Properties predicted by machine learning for possibly hypothetical materials (not calculations)

Pt$_{4}$ZnGa$_{6}$Si (space group P2, no. 3), (1 0 $\bar{1}$)-oriented surface by ML-r2SCAN => γ$_{surf}$ 1.1 J m⁻²
Ba$_{6}$YTlMo$_{3}$O$_{18}$ (space group P2$_{1}$/m, no. 11), (1 0 $\bar{1}$)-oriented surface by ML-r2SCAN => γ$_{surf}$ 0.8 J m⁻²
ZrCr2Te3 (space group P63/mmc), (10-13) surface by ML-r²SCAN+rVV10 => γ$_{surf}$ 0.7 J m⁻²
Sc$_{2}$CoAgGe$_{2}$ (space group Pmc2$_{1}$, no. 26), (0 1 0)-oriented surface by ML-r²SCAN+rVV10 => γ$_{surf}$ 1.7 J m⁻²
SrHf$_{2}$(CN$_{2}$)$_{5}$ (space group Pmmm, no. 47), (0 1 5)-oriented surface by ML-r2SCAN => γ$_{surf}$ 0.5 J m⁻²
MgSn$_{4}$Se$_{5}$ (space group I4/m, no. 87), (1 2 1)-oriented surface by ML-r²SCAN+rVV10 => γ$_{surf}$ 0.3 J m⁻²
Ra$_{2}$Li$_{3}$Cr$_{3}$Te$_{6}$Se$_{2}$ (space group P$\bar{1}$, no. 2), (1 $\bar{1}$ 1)-oriented surface by ML-r²SCAN+rVV10 => γ$_{surf}$ 0.5 J m⁻²
Hf$_{2}$Ir (space group Im$\bar{3}$m, no. 229), (2 1 1)-oriented surface by ML-LDA => γ$_{surf}$ 2.1 J m⁻²